ML-HSE06 predicts that the (210) surface plane of cubic SrO in Fm-3m, No. 225 (from the bulk band edges) has an ionization energy of 4.55 eV.
ML-HSE06 predicts that the (01-12) surface of PbSnF6 in R-3 (from the bulk band edges) has an ionization energy of 9.50 eV.
ML-HSE06 predicts that the (001) surface plane of monoclinic K₃LaAs₂O₈ in P2₁, No. 4 (from the bulk band edges) has an ionization energy of 6.97 eV.
ML-r2SCAN gives the (20-1) surface plane of monoclinic RbH₆Si₁₂C₁₂O₃I in P2₁/m, No. 11 (from the bulk band edges) an ionization energy of 4.59 eV.
ML-r2SCAN+rVV10 predicts that the (10-11) surface plane of hexagonal Nb₂K₃Br₉ in P6₃/mmc, No. 194 (from the bulk band edges) has an ionization energy of 4.77 eV.
ML-r2SCAN+rVV10 predicts that the (1-10) surface plane of triclinic Zn₂Nb₄K₃Br₅Cl₂₂ in P1, No. 1 (from the bulk band edges) has an ionization energy of 7.40 eV.
ML-HSE06 gives the (001) surface plane of triclinic PmP₂O₆Br in P-1, No. 2 (from the bulk band edges) (remark: 4f levels left out) an ionization energy of 8.69 eV.
ML-r2SCAN gives the (001) surface plane of monoclinic CuK₂F₄ in P2₁/c, No. 14 (from the bulk band edges) an ionization energy of 4.68 eV.
ML-HSE06 gives the (101) surface plane of tetragonal AlRbTe₂ in I4/mcm, No. 140 (from the bulk band edges) an ionization energy of 5.22 eV.
ML-HSE06 predicts that the (0001) surface plane of hexagonal Ta₂Sn₅TePbO₁₃ in P6₃mc, No. 186 (from the bulk band edges) has an ionization energy of 5.33 eV.
ML-r2SCAN predicts that the (210) surface plane of cubic Pb₈AgCs₇ in Pa-3, No. 205 (from the bulk band edges) has an ionization energy of 2.42 eV.
ML-r2SCAN gives the (001) surface plane of monoclinic LaC₂IO₆ in C2/c, No. 15 (from the bulk band edges) an ionization energy of 7.22 eV.
ML-HSE06 gives the (110) surface plane of tetragonal InNi₂Zr₂Sb in I-42d, No. 122 (from the bulk band edges) an ionization energy of 4.40 eV.
ML-HSE06 predicts that the (120) surface plane of orthorhombic CoBaF₅ in P2₁2₁2₁, No. 19 (from the bulk band edges) has an ionization energy of 9.56 eV.
ML-HSE06 predicts that the (10-14) surface plane of rhombohedral ErNaS₂ in R-3m, No. 166 (from the bulk band edges) (remark: 4f levels left out) has an ionization energy of 5.79 eV.
ML-r2SCAN+rVV10 predicts that the (11-20) surface plane of rhombohedral ScLiSe₂ in R-3m, No. 166 (from the bulk band edges) has an ionization energy of 5.49 eV.
ML-r2SCAN predicts that the (411) surface plane of tetragonal CaP₂ in I4₁22, No. 98 (from the bulk band edges) has an ionization energy of 4.21 eV.
ML-r2SCAN predicts that the (001) surface plane of orthorhombic ZnPb₂F₆ in Immm, No. 71 (from the bulk band edges) has an ionization energy of 6.93 eV.
ML-HSE06 gives the (11-2) surface of Ga(TeO3)(OH) in P21/m (from the bulk band edges) an ionization energy of 7.64 eV.
ML-r2SCAN gives the (001) surface plane of monoclinic Y₂CaO₄ in C2/m, No. 12 (from the bulk band edges) an ionization energy of 5.91 eV.
ML-HSE06 predicts that the (110) surface plane of cubic SnBaO₃ in Pm-3m, No. 221 (from the bulk band edges) has an ionization energy of 7.60 eV.
ML-r2SCAN gives the (10-2) surface plane of triclinic Pt₈Ag₄Se₃S₉ in P1, No. 1 (from the bulk band edges) an ionization energy of 5.51 eV.
ML-HSE06 gives the (100) surface plane of Zr₂Pr₂O₇ pyrochlore (from the bulk band edges) (remark: 4f levels left out) an ionization energy of 5.60 eV.
ML-HSE06 predicts that the (001) surface plane of monoclinic Ra₅Ca₂TePb₂O₁₂ in P2₁/m, No. 11 (from the bulk band edges) has an ionization energy of 3.72 eV.
ML-HSE06 gives the (001) surface of ScSe3 in P-421m (from the bulk band edges) an ionization energy of 6.15 eV.
ML-HSE06 predicts that the (010) surface plane of triclinic Re₂Si₁₅O₃₅ in P1, No. 1 (from the bulk band edges) has an ionization energy of 6.87 eV.
ML-HSE06 gives the (31-1) surface of Hg2GeSiP4 in C2/m (from the bulk band edges) an ionization energy of 5.30 eV.
ML-HSE06 gives the (21-30) surface plane of hexagonal AlNiLa₃O₇ in P6₃, No. 173 (from the bulk band edges) an ionization energy of 5.02 eV.
ML-HSE06 predicts that the (10-11) surface plane of trigonal Sr₃P₂S₈ in P-3m1, No. 164 (from the bulk band edges) has an ionization energy of 5.84 eV.
ML-HSE06 gives the (100) surface of Si2S3Cl2 in C2/m (from the bulk band edges) an ionization energy of 7.27 eV.
ML-r2SCAN+rVV10 predicts that the (110) surface plane of orthorhombic Hg₂CaSe₂S in Cmc2₁, No. 36 (from the bulk band edges) has an ionization energy of 5.87 eV.
ML-HSE06 gives the (11-26) surface plane of rhombohedral ULi₈Se₆ in R-3, No. 148 (from the bulk band edges) an ionization energy of 5.20 eV.